{"formula": "Ra3Mn2Bi2O11", "sg": "Pm", "xc": "ML-DFT (r2SCAN)", "m_e* [mₑ]": 1.79}
{"formula": "CsTmMgS3", "sg": "Cmcm", "xc": "ML-r2SCAN+rVV10", "m_e* [mₑ]": 0.65}
{"formula": "SmFeF6", "sg": "Fm-3m", "xc": "ML-r2SCAN+U", "m_e* [mₑ]": 30}
{"formula": "ordered Mg0.8Zn0.2Te", "sg": "R3m", "xc": "ML-r2SCAN+rVV10, without spin-orbit coupling, over all directions", "m_e* [mₑ]": 0.196}